Machine-learning estimates, not calculations

Calculations on Li on Ga's site next to Y on Ga's site in beta-Ga2O3 [C2/m] with estimated HSE06 hybrid DFT yield a binding energy (positive if they attract) (Fermi level at mid-gap) of 0.2 eV.